Estimates for ideal, clean interfaces

crystal; theory; remark; result
Ni3N(10-11) [P6_322] on an Au(111) [Fm-3m] substrate; estimated r²SCAN+rVV10; -; separation work 3.16 J/m^2
Nb5Se4(100) [I4/m] on a ZnSe(110) [F-43m] substrate; estimated r²SCAN+rVV10; this method failed a lab check: work of separation; separation work 0.25 J/m^2
P-3m1 HfTe2(0001) on P-3m1 Co2AlSi2(0001); estimated r²SCAN+rVV10; -; separation work 0.48 J/m^2
PtIn2(110) [Fm-3m] on a ZrO2(100) [P4_2/nmc] substrate; estimated r²SCAN+rVV10; this method failed a lab check: work of separation; separation work 0.79 J/m^2
NbAs(001) [I4_1md] on a BaTiF6(10-10) [R-3m] substrate; estimated r²SCAN+rVV10; this method failed a lab check: work of separation; separation work 0.88 J/m^2
film of Ti(0001) on TaC(001); estimated r²SCAN+rVV10; this method has passed no lab check, and failed one on pairs that react; ideal work of separation (W_sep) 3.95 J/m^2
WC(11-20) [P-6m2] on a MoO2(100) [P4_2/mnm] substrate; estimated r²SCAN+rVV10; -; separation work 3.93 J/m^2
Ni3Se2(11-20) [R32] on an Ag2GeO3(001) [P2_12_12_1] substrate; estimated r²SCAN+rVV10; this method failed a lab check: work of separation; separation work 2.15 J/m^2
Ca3GeO(121) [Imma] on a MgAl2Se4(0001) [R-3m] substrate; estimated r²SCAN+rVV10; -; separation work 0.47 J/m^2
ZnIn2Te4(100) [I-4] on a MgGeAs2(001) [I-42d] substrate; estimated r²SCAN+rVV10; -; separation work 1.07 J/m^2
R-3m LiPb(10-11) on Pm-3n V3Ge(100); estimated r²SCAN+rVV10; -; separation work 2.1 J/m^2
Fd-3m SrPd2(100) on Pm-3m ScRh3(100); estimated r²SCAN+rVV10; -; separation work 3.21 J/m^2
Fd-3m PrMg2(100) on I4/mmm In(101); estimated r²SCAN+rVV10; -; separation work 1.89 J/m^2
P6222 TaGe2(10-11) on R-3 MnTiO3(01-12); estimated r²SCAN+rVV10; this method failed a lab check: work of separation; separation work 1.46 J/m^2
VB(001) [Cmcm] on a Nb2B3(010) [Cmcm] substrate; estimated r²SCAN+rVV10; -; separation work 4.55 J/m^2
Cmc21 MoP2(010) on Pbcn Mo2C(010); estimated r²SCAN+rVV10; -; separation work 3.21 J/m^2